## Ba2TiOF6 [Cc]
ML-r2SCAN+U and HSE06 results
ε∞: 2.64

## BaHgCu2(BO3)2F2 [P-3]
ML-HSE results
ε∞: 3.25

## samarium silver fluoride (SmAgF4) [P4/mmm]
ML-HSE results
ε∞: 2.49

## Sb2SiS6 [C2/c]
ML-r2SCAN and r2SCAN+rVV10 results
ε∞: 6.93

## Bi2SiO5 [P21/c]
ML-HSE results
ε∞: 4.37

## Sr2V2Sb2TeO15 [P-1]
ML-r²SCAN results
ε∞: 3.73

## K5CdGeAs3Se10 [Pca21]
ML-r²SCAN results
clamped-ion permittivity ε∞ computed with the r2SCAN functional: 5.13

## cesium magnesium gallium fluoride (CsMgGaF6) [Imma]
ML-HSE results
ε∞: 2.06

## Na2La2Si3O10 [I4/mmm]
ML-HSE results
ε∞: 2.89

## MgBeO2 [I-42d]
ML-r²SCAN results
clamped-ion permittivity ε∞ computed with the r2SCAN functional: 2.91

## barium lanthanum tungsten oxide (Ba2LaWO6) [C2/m]
ML-HSE results
ε∞: 4.53

## ZrNbO4F [Cc]
ML-r2SCAN and HSE06 results
ε∞: 4.10

## CrGeTaN4 [P4122]
ML-HSE results
ε∞: 8.7

## BaSeS [P212121]
ML-HSE06, on the structure from r2SCAN+rVV10 results
high-frequency dielectric constant (HSE06): 5.45

## CuIn3P2S2 [Fmm2]
ML-r2SCAN and r2SCAN+rVV10 results
ε∞: 9.5

## AgGaGeS4 [I-4]
ML-r2SCANh results
ε∞: 5.48